A machine-learned model estimated all of the following values to approximate the stated functional; they are not calculations or measurements. Some random noise has been added.

Result for silicon containing Mo substituting for Si and Pd on a host lattice site as nearest neighbours, surrogate HSE06 level, association energy (energy released on pairing, with all species neutral): 0.5 eV.
If you need the neutral-pair binding energy for Fe on the Ge sublattice paired with Sn at a site normally held by Si at nearest-neighbour distance in SiGe, surrogate HSE06 gives about 0.1 eV.
Using surrogate HSE06, we find that the trapping energy (energy released when the neutral cluster binds one more neutral interstitial) for a vacancy with two B on neighbouring lattice sites in Si with one Mo atom in an interstitial position attached is 3.8 eV.
The interface segregation energy (lowest-energy interface site minus semiconductor bulk site) obtained with surrogate r2SCAN for interstitial Ti sitting between the TaN film and the Si(111) surface (remark: an idealized interface) is -1.8 eV.
For Ag(111) bonded to OsO2(101) (rutile structure) with 2.0e14 atoms/cm² of H in between (remark: not checked against measurements), we find the surrogate r2SCAN relaxed film-substrate work of separation to be 0.5 J/m².
The interfacial work of separation obtained with surrogate r2SCAN for the interface between Zn(0001) and orthorhombic perovskite-type LaScO3(100) containing 9.5 P atoms per square nanometre (remark: not checked against measurements) is 0.7 J/m2.
As for the Ag(001)/tetragonal zirconia-type ZrO2(101) stack with Al at an areal density of 4.4 nm^-2 between the layers (remark: this method failed a lab check: a work of adhesion's change between two substrates), the impurity-modified work of separation with surrogate r2SCAN+rVV10 comes out at about 0.91 J/m2.
Based on surrogate HSE06, the pairing energy (isolated neutral defects minus neutral pair, positive if bound) for one C atom in place of a host O atom and the W_i defect in adjacent positions in the TiO2 (P42/mnm) lattice is estimated at about 3.66 eV.
If surrogate HSE06 is used for a pair of adjacent defects in In0.5Ga0.5As, with In and Ga in alternate (001) planes (the real alloy is mostly random) comprising the S-on-As substitution and a single Ge atom replacing In, the resulting association energy (energy released on pairing, with all species neutral) is about -0.2 eV.
Applied to germanium containing interstitial B attached to a vacancy decorated with one Be on adjacent substitutional sites, surrogate HSE06 gives the capture energy (drop in energy on adding one neutral interstitial to the neutral cluster) as 4.8 eV.
Density functional theory with surrogate HSE06 puts the capture energy (drop in energy on adding one neutral interstitial to the neutral cluster) for the complex formed when the Mo_i defect joins the Sb4V cluster in Ge at 1.4 eV.
The entry for an extra Ti atom between lattice sites at the interface between Hf and Si(001) (remark: an idealized interface) records the surrogate r2SCAN interfacial segregation energy as about -1.28 eV.
With surrogate r2SCAN, the segregation energy for an extra Al atom between lattice sites at the Ge(001) face beneath a layer of LaGa2 (remark: an idealized interface) is about -2.35 eV.
For the segregation energy (best interface site versus semiconductor bulk, negative values favour pile-up) of Sn on a host lattice site at the Si(110) face beneath a layer of HfGe (remark: an idealized interface), surrogate r2SCAN yields about -0.7 eV.
The entry for the nearest-neighbour configuration of the Re-on-Si substitution and substitutional Zr on the Si site in Si records the surrogate HSE06 binding energy (neutral pair relative to its separate neutral parts, positive if bound) as 2.1 eV.
Entry for the Nb(110)/baddeleyite-type HfO2(-111) boundary decorated with 2/3 ML of P (remark: this method failed a lab check: a work of adhesion's change between two substrates): surrogate r2SCAN+rVV10 work of separation (relaxed, with the impurity staying on whichever surface gives the lower energy) = 0.85 J/m².
